tetragonal CuFeO$_2$(100) slab [I4$_1$cd], from the bulk band edges; ML-HSE06 hybrid DFT; valence band maximum below the vacuum level 6.0 eV
rhombohedral Bi$_6$WO$_{12}$(2-1-13) slab [R-3], from the bulk band edges; ML-r2SCAN meta-GGA; valence band maximum below the vacuum level 5.5 eV